trigonal F6MgSnV (#163)
functional: ML-r²SCAN+rVV10
ΔE_f: -3.04 eV per atom

orthorhombic CaGeS2 (#71)
functional: ML-r²SCAN
ΔE_f: -1.27 eV per atom